Estimates, from a fitted model

For each compound: ML-estimated band gap [eV]; ML-estimated enthalpy of formation [eV/atom]; ML-estimated Debye temperature [K]; ML-estimated bulk modulus B [GPa]; ML-estimated mean atomic volume [Å³]
KV₂Cl₇ is 2.39 -1.70 190 16.7 24.4
La₂Hf₀.₉₁Zr₁.₀₉O₇ is 4.76 -3.89 480 162 14.23
monoclinic GeNaSe₄Tb (space group P2₁, No. 4) is 2.20 -1.22 200 30.4 26.4
Be₃Al₂Ge₆O₁₈ is 6.54 -2.46 600 154 12.03
K₃Tl₆ClO₁₀ is 2.13 -1.10 210 67 17.61
N12Pt5Sn is 1.28 0.36 440 208 10.73
cubic CdSe₀.₃₂S₀.₆₈ (space group Fm3̄m, No. 225) is 2.17 -0.73 250 72 21.4
Ba₀.₀₆Sr₁.₉₄ScSbO₆ is 3.76 -3.06 530 158 13.08
monoclinic Rb₅Ga₃Se₇ (space group C2/m, No. 12) is 2.73 -1.19 160 20.7 32.4
V₄Cr₁.₅Fe₀.₅O₁₃ is 1.97 -2.30 430 67 13.77
KZn2FeBr2O3 is 3.05 -1.63 220 30.5 21.1
Ce₀.₈₈Nd₀.₁₂O₁.₈₇₅ is 3.19 -3.80 440 191 13.66
CsLa(SeO3)2 is 5.01 -2.00 230 31.3 18.46
In₃.₉₅Ga₀.₀₅H₃N₅ is 2.00 -0.08 360 86 12.91
Cs₂RbBiCl₆ is 3.34 -1.79 140 15.4 35.9
Sr₃CrFe₂O₉ is 1.36 -2.47 450 146 12.18
orthorhombic Zn₃O₂F₂ (space group Imma, No. 74) is 4.99 -2.15 430 133 11.05
Na₀.₉₄Li₀.₀₆AsSe₂ is 1.73 -0.61 190 21.1 25.5
Na₃SbH₆O₇ is 4.78 -1.45 410 36.5 9.90
CsTm₀.₇Yb₀.₃ZnS₃ is 2.60 -1.77 220 34.5 26.2
HoO₈Sb₂V is 2.41 -2.35 440 121 12.45
Gd₂Zn₂Se₂O₃ is 2.80 -2.45 280 90 17.13
KBi₂.₇₆Sb₀.₂₄Se₅ is 0.56 -0.51 160 31.2 29.8
tetragonal CuIn₀.₂₆Ga₀.₇₄Se₂ (space group I4̄2d, No. 122) is 1.44 -0.56 250 63 22.4